- orthorhombic As₂O₅(101)/zinc-blende SiSn(110): ML-r2SCAN+rVV10 with HSE06 band edges valence band offset (As₂O₅ relative to SiSn) -3.35 eV
- Fm-3m NaBr(100) on P42/mnm SnO2(101): ML-r2SCAN+rVV10 with HSE06 band edges valence band offset (NaBr relative to SnO₂) 0.53 eV
- tetragonal PrOI(001)/rhombohedral NaYS₂(101̄4): ML-r2SCAN+rVV10 with HSE06 band edges (remark: 4f levels left out) valence band offset (PrOI relative to NaYS₂) -1.15 eV
- orthorhombic RuAs₂(010)/tetragonal CuInS₂(110): ML-r2SCAN+rVV10 with HSE06 band edges valence band offset (RuAs₂ relative to CuInS₂) -0.16 eV
- I-42d CaGeN2(001) on I-42m Cu2CdSnS4(001): ML-r2SCAN+rVV10 with HSE06 band edges valence band offset (CaGeN₂ relative to Cu₂CdSnS₄) -0.69 eV
- C2/m MnPS3(001) on I-43d Sc4C3(100): ML-r2SCAN+rVV10 with HSE06 band edges valence band offset (MnPS₃ relative to Sc₄C₃) -2.16 eV
- monoclinic Nb₂O₅(111)/monoclinic As₂Te₃(001), coincidence cell 2: ML-r2SCAN+rVV10 with HSE06 band edges valence band offset (Nb₂O₅ relative to As₂Te₃) -3.17 eV
- Pm-3m BaSnO3(110) on P4/nmm LaCuOSe(102): ML-r2SCAN+rVV10 with HSE06 band edges valence band offset (BaSnO₃ relative to LaCuOSe) -2.64 eV
- cubic Na₂Se(111)/tetragonal Ba₂TiSi₂O₈(110): ML-r2SCAN+rVV10 with HSE06 band edges valence band offset (Na₂Se relative to Ba₂TiSi₂O₈) 2.63 eV
- fluorite CaF₂(110)/trigonal Se(101̄0): ML-r2SCAN+rVV10 with HSE06 band edges valence band offset (CaF₂ relative to Se) -3.75 eV
- I41/a CaWO4(001) on P-4m2 AlGaP2(100) [zincblende (110)], fit 3: ML-r2SCAN+rVV10 with HSE06 band edges valence band offset (CaWO₄ relative to AlGaP₂) -3.64 eV
- zinc-blende AlSb(100)/rock-salt NiO(100): ML-r2SCAN+rVV10 with HSE06 band edges valence band offset (AlSb relative to NiO) 2.20 eV
- rhombohedral Sb₂Te₃(0001)/orthorhombic InS(101): ML-r2SCAN+rVV10 with HSE06 band edges valence band offset (Sb₂Te₃ relative to InS) 0.51 eV
- SiO₂(101) [P4₃2₁2]/tetragonal BaTiO₃(210): ML-r2SCAN+rVV10 with HSE06 band edges valence band offset (SiO₂ relative to BaTiO₃) -1.88 eV
- I-4 InPS4(100) on F-43m InAs(110): ML-r2SCAN+rVV10 with HSE06 band edges valence band offset (InPS₄ relative to InAs) -1.48 eV
- α-BiTaO₄(010)/cubic SnS(110): ML-r2SCAN+rVV10 with HSE06 band edges valence band offset (BiTaO₄ relative to SnS) -2.86 eV
- cubic Ge(100)/monoclinic Sb₂AsS₂(201̄): ML-r2SCAN+rVV10 with HSE06 band edges valence band offset (Ge relative to Sb₂AsS₂) 0.23 eV
- orthorhombic BaTiO₃(010)/trigonal Si₃N₄(101̄0): ML-r2SCAN+rVV10 with HSE06 band edges valence band offset (BaTiO₃ relative to Si₃N₄) -2.03 eV
- TiO₂(100) [P4₂/mnm]/α-AlAsO₄(0001), coincidence cell 2: ML-r2SCAN+rVV10 with HSE06 band edges valence band offset (TiO₂ relative to AlAsO₄) 1.06 eV
- tetragonal KInTe₂(211)/cubic TiPtSn(100): ML-r2SCAN+rVV10 with HSE06 band edges valence band offset (KInTe₂ relative to TiPtSn) -0.91 eV
- hexagonal MoSe₂(0001)/cubic CsF(100): ML-r2SCAN+rVV10 with HSE06 band edges valence band offset (MoSe₂ relative to CsF) 1.81 eV
- rhombohedral BiFeO₃(112̄0)/orthorhombic MgB₄(101), coincidence cell 2: ML-r2SCAN+rVV10 with HSE06 band edges valence band offset (BiFeO₃ relative to MgB₄) -2.67 eV
- Pm-3m ScF3(110) on R3m MoS2(0001): ML-r2SCAN+rVV10 with HSE06 band edges valence band offset (ScF₃ relative to MoS₂) -6.34 eV
- vacancy-ordered double perovskite Cs₂ZrCl₆(110)/orthorhombic CsPbBr₃(010), coincidence cell 2: ML-r2SCAN+rVV10 with HSE06 band edges valence band offset (Cs₂ZrCl₆ relative to CsPbBr₃) -2.60 eV